Predictions of a model fitted to DFT (not first-principles results):

[ML-r2SCAN] Tl2GeS3 (space group P-1), neutral S vacancy, S-rich: formation energy E_f = 1.39 eV
[ML-r2SCAN+rVV10] tetragonal TlMgInBr6 (space group P-42m), (3 1 1) facet, from the bulk band edges: ionization energy = 7.10 eV
[ML-r2SCAN] crystalline Pt3Hf on top of a-HfO2, with 2 O/nm² at the interface (remark: a learned potential made the glass; this method failed a lab check): eWF = 4.71 eV
[ML-r2SCAN with HSE06 band edges] hexagonal Bi(BF4)3 (space group P6_3/m), H at an interstitial site (remark: further charges may be stable): (0/+) charge transition level above the VBM = 5.40 eV
[ML-r2SCAN] Hf4CoGa (space group F-43m): modulus of rigidity = 51 GPa
[ML-r2SCAN] amorphous SiO2/HfO2 with a mixed-oxide dipole layer (75% La, 25% Ti) (remark: a learned potential made the glass; this method failed a lab check; the HfO2 is largely crystalline): threshold voltage shift ΔVth = -0.496 V
[ML-r2SCAN with HSE06 band edges] InAsO4 (space group P2/c), Cl on O's site (remark: further charges may be stable): (0/+) charge transition level above the VBM = 3.17 eV
[ML-r2SCAN+rVV10 with HSE06 band edges] orthorhombic AlGaN2 (100) [wurtzite (11-20)] on a tetragonal AcOCl (001) substrate: valence band offset of the film with respect to the substrate = 1.29 eV
[ML-r2SCAN with HSE06 band edges] monoclinic RbVO(P2O7) (space group P2_1/c), Mn substituting for vanadium (remark: further charges may be stable): (−/0) charge transition level above the VBM = 2.50 eV
[ML-r2SCAN] tetragonal LaNSi3 (space group I4mm), neutral missing La atom, in the lanthanum-rich limit: formation energy E_f = 4.29 eV
[ML-r2SCANh] triclinic Bi3SbO7 (space group P-1): ε∞ = 5.08
[an ML model of a dielectric-dependent hybrid + spin-orbit coupling] SrSnxTi1−xO3 (x = 0.75)/CaSnO3 heterostructure on PbZrO3(001) (remark: this method failed a lab check): valence band offset of the first layer with respect to the second layer = 0.31 eV
[ML-r2SCAN+U] orthorhombic NaCuO2 (space group Pnma): modulus of rigidity = 30.6 GPa
[ML-r2SCAN+U] triclinic V3W(PO4)6 (space group P1) (remark: without LO-TO splitting): ω_max(Γ) = 1244 cm-1
[ML-r2SCAN+rVV10] rhombohedral Ba2PdIr3O12 (space group R-3m): modulus of rigidity = 67 GPa
[ML-r2SCAN] monoclinic Er2MoO5 (space group C2/m): electron effective mass m* = 3.2 mₑ